Neural-network predictions for materials that may not exist (not first-principles results)

We ran ML-r²SCAN on amorphous Fe57B34Zr9 (remark: a learned potential made the glass) and found that its density is 6.93 g/cm³.
When a-TaOxNy (O:N = 70:30) is calculated with ML-r2SCAN+rVV10 (remark: a learned potential made the glass), the density is 8.49 g/cm³.
We ran ML-r²SCAN on amorphous Fe47Co21Y21B11 (remark: a learned potential made the glass) and found that its density is 6.49 g/cm³.
We ran ML-r²SCAN on Fe₀.₆₅Hf₀.₁₇B₀.₁₈ metallic glass (remark: a learned potential made the glass) and found that its density is 9.34 g/cm³.
We ran ML-r2SCAN+rVV10 on a-SiAlOxNy (Si:Al = 78:22, O:N = 39:61) (remark: a learned potential made the glass) and found that its density is 2.91 g/cm³.
When amorphous La89Y11 oxide is calculated with ML-r2SCAN+rVV10 (remark: a learned potential made the glass), the density is 6.08 g/cm³.
We ran ML-r2SCAN+rVV10 on a-Zr₀.₆₄Bi₀.₂₂Hf₀.₁₄O₁.₈₉ (remark: a learned potential made the glass) and found that its density is 6.82 g/cm³.
When a-ZrBaMgSiOxNy (Zr:Ba:Mg:Si = 42:25:20:13, O:N = 80:20) is calculated with ML-r2SCAN+rVV10 (remark: a learned potential made the glass), the density is 4.77 g/cm³.
We ran ML-r2SCAN+rVV10 on a-SiAlOxNy (Si:Al = 72:28, O:N = 58:42) (remark: a learned potential made the glass) and found that its density is 2.82 g/cm³.
We ran ML-r²SCAN on amorphous Fe67Ta15Cr18 (remark: a learned potential made the glass) and found that its density is 9.44 g/cm³.
We ran ML-r2SCAN+rVV10 on amorphous Si73Sn27 oxynitride with 51% N (remark: a learned potential made the glass) and found that its density is 3.85 g/cm³.
We ran ML-r2SCAN+rVV10 on a-Ti₀.₀₄Te₀.₅₂Se₀.₄₄ (remark: a learned potential made the glass) and found that its density is 5.15 g/cm³.
When amorphous Si96Fe4 oxide is calculated with ML-r2SCAN+rVV10 (remark: a learned potential made the glass), the density is 2.28 g/cm³.
We ran ML-r2SCAN+rVV10 on a-Sc₀.₇₇Si₀.₂₃O₁.₆₁₅ (remark: a learned potential made the glass) and found that its density is 3.49 g/cm³.
When a-Ge₀.₆₁Sb₀.₁₂Te₀.₂₇ is calculated with ML-r2SCAN+rVV10 (remark: a learned potential made the glass), the density is 5.51 g/cm³.
When a-TaLaMgOxNy (Ta:La:Mg = 62:23:15, O:N = 30:70) is calculated with ML-r2SCAN+rVV10 (remark: a learned potential made the glass), the density is 7.98 g/cm³.